Estimates for ideal, clean interfaces

| Crystal | Theory | Remark | W_sep [J/m²] |
|---|---|---|---|
| cation-ordered rock-salt Li3NbO4(100)/cubic GaAs(100) | ML-r2SCAN+rVV10 | - | 0.7 |
| cubic Ge(110)/cubic RbGeI3(100) | ML-r2SCAN+rVV10 | - | 0.5 |
| orthorhombic AlInN2(010) [wurtzite (10-10)]/cubic CuCl(100) | ML-r2SCAN+rVV10 | - | 1.3 |
| tetragonal FePt(101)/tetragonal TaAs(001) | ML-r2SCAN+rVV10 | - | 4.8 |
| cubic MnSe(100)/orthorhombic Bi2GeO5(100) | ML-r2SCAN+rVV10 | - | 1.2 |
| rock-salt GdSb(100)/orthorhombic In4Se3(010) | ML-r2SCAN+rVV10 | this method failed a lab check: work of separation | 0.4 |
| R-3 ZnGeO3(0001) on F-43m ZnTe(111)B | ML-r2SCAN+rVV10 | - | 0.8 |
| Pm-3m BaSnO3(100) on R-3m AgScO2(01-12) | ML-r2SCAN+rVV10 | - | 1.2 |
| rock-salt HoS(100)/hexagonal MoS2(0001) | ML-r2SCAN+rVV10 | this method failed a lab check: work of separation | 0.9 |
| C40 TaGe2(10-11)/hexagonal TaSi2(10-11) | ML-r2SCAN+rVV10 | - | 4.1 |
| fcc Ni(110)/cubic InP(100) | ML-r2SCAN+rVV10 | this method failed a lab check: work of separation | 3.1 |
| cubic HfRu(100)/cubic BaF2(111) | ML-r2SCAN+rVV10 | this method failed a lab check: work of separation | 0.9 |
| bcc Mo(100)/antiperovskite Na3OCl(110) | ML-r2SCAN+rVV10 | this method failed a lab check: work of separation | 1.5 |
| orthorhombic CaAg(010)/hexagonal Ti2InN(0001) | ML-r2SCAN+rVV10 | - | 2.1 |
| trigonal Li2ZrF6(10-11)/orthorhombic Na2PtO2(011) | ML-r2SCAN+rVV10 | - | 0.3 |
| hexagonal TaB2(0001)/bcc Mo(110) | ML-r2SCAN+rVV10 | - | 5.7 |
| cubic AuZn(110)/cubic KZnF3(110) | ML-r2SCAN+rVV10 | this method failed a lab check: work of separation | 0.8 |
| hexagonal LiPd(10-10)/bcc V(111) | ML-r2SCAN+rVV10 | - | 3.9 |
| P-3m1 SrMg2As2(0001) on P63/mmc WSe2(0001) | ML-r2SCAN+rVV10 | - | 0.4 |
| P-3m1 Co2AlSi2(11-20) on P63/mmc NbSe2(0001) | ML-r2SCAN+rVV10 | - | 1.2 |
| cubic YPt3(111)/L12 Ni3Si(111) | ML-r2SCAN+rVV10 | - | 3.5 |
| Pm-3n Nb3Te(100) on P2/c YTaO4(001) | ML-r2SCAN+rVV10 | this method failed a lab check: work of separation | 1.7 |
| monoclinic Ta2Se3(10-1)/hexagonal Hf(0001) | ML-r2SCAN+rVV10 | - | 2.2 |
| hexagonal NbAu2(10-11)/rhombohedral BaSnF6(11-20) | ML-r2SCAN+rVV10 | this method failed a lab check: work of separation | 0.7 |
| C40 TaGe2(10-10)/WC-type ZrTe(11-20) | ML-r2SCAN+rVV10 | - | 2.1 |
| I-43d Y2C3(100) on P-43m Cu3VSe4(100) | ML-r2SCAN+rVV10 | this method failed a lab check: work of separation | 1.9 |
| Fm-3m Ag(100) on P63/mmc SrIn2P2(0001) | ML-r2SCAN+rVV10 | this method failed a lab check: work of separation | 1.9 |
| CuZn(110) on W5Si3(101) (W5Si3 structure) | ML-r2SCAN+rVV10 | this method has passed no lab check, and failed one on pairs that react | 3.1 |
| cubic LaTe(100)/tetragonal Ta2Se(001) | ML-r2SCAN+rVV10 | - | 1 |
| Pbcn Mo2C(010) on R-3c Ni3C(01-12) | ML-r2SCAN+rVV10 | - | 5.4 |
| tetragonal Nb4O5(101)/monoclinic TaAs2(20-1) | ML-r2SCAN+rVV10 | - | 1.7 |
| cubic SrSe(100)/orthorhombic PtO2(110) | ML-r2SCAN+rVV10 | - | 1.2 |